{"formula": "BaMn on a-HfSiO4", "xc": "ML-r2SCAN meta-GGA", "remark": "a learned potential made the glass; this method failed a lab check", "effective work function [eV]": 3.62}
{"formula": "largely disordered Zr3Pt on a-ZrO2, interfacial oxygen 4.5 nm⁻²", "xc": "ML-r2SCAN meta-GGA", "remark": "a learned potential made the glass; this method failed a lab check", "effective work function [eV]": 3.57}
{"formula": "FeTi on a-Al2O3", "xc": "ML-r2SCAN meta-GGA", "remark": "a learned potential made the glass; this method failed a lab check", "effective work function [eV]": 3.67}
{"formula": "crystalline HfMoC2 on a-HfSiO4, interfacial oxygen 4.5 nm⁻²", "xc": "ML-r2SCAN meta-GGA", "remark": "a learned potential made the glass; this method failed a lab check", "effective work function [eV]": 4.16}
{"formula": "crystalline Al3Pt on a-ZrO2, interfacial oxygen 4.5 nm⁻²", "xc": "ML-r2SCAN meta-GGA", "remark": "a learned potential made the glass; this method failed a lab check", "effective work function [eV]": 3.54}
{"formula": "Cd on a-ZrO2", "xc": "ML-r2SCAN meta-GGA", "remark": "a learned potential made the glass; this method failed a lab check", "effective work function [eV]": 3.86}
{"formula": "MnSi on a-Al2O3, interfacial oxygen 2 nm⁻²", "xc": "ML-r2SCAN meta-GGA", "remark": "a learned potential made the glass; this method failed a lab check", "effective work function [eV]": 4.62}
{"formula": "crystalline TaVC2 on a-HfO2", "xc": "ML-r2SCAN meta-GGA", "remark": "a learned potential made the glass; this method failed a lab check", "effective work function [eV]": 4.24}
{"formula": "Hf3Cu on a-SiO2", "xc": "ML-r2SCAN meta-GGA", "remark": "a learned potential made the glass; this method failed a lab check", "effective work function [eV]": 3.77}
{"formula": "crystalline W3ScN4 on amorphous ZrO2 with 7 O/nm² between them", "xc": "ML-r2SCAN meta-GGA", "remark": "a learned potential made the glass; this method failed a lab check", "effective work function [eV]": 4.74}
{"formula": "Hf3Nb on a-HfSiO4", "xc": "ML-r2SCAN meta-GGA", "remark": "a learned potential made the glass; this method failed a lab check", "effective work function [eV]": 3.94}
{"formula": "largely disordered MgRu on amorphous ZrO2 with 4.5 O/nm² between them", "xc": "ML-r2SCAN meta-GGA", "remark": "a learned potential made the glass; this method failed a lab check", "effective work function [eV]": 3.76}
{"formula": "crystalline HfNbC2 on a-Al2O3, interfacial oxygen 4.5 nm⁻²", "xc": "ML-r2SCAN meta-GGA", "remark": "a learned potential made the glass; this method failed a lab check", "effective work function [eV]": 3.82}
{"formula": "crystalline Mo3Ti on amorphous Al2O3", "xc": "ML-r2SCAN meta-GGA", "remark": "a learned potential made the glass; this method failed a lab check", "effective work function [eV]": 4.15}
{"formula": "Ta3Ru on a-HfSiO4, interfacial oxygen 7 nm⁻²", "xc": "ML-r2SCAN meta-GGA", "remark": "a learned potential made the glass; this method failed a lab check", "effective work function [eV]": 4.50}
{"formula": "largely disordered Ca3Sc on amorphous Al2O3", "xc": "ML-r2SCAN meta-GGA", "remark": "a learned potential made the glass; this method failed a lab check", "effective work function [eV]": 3.17}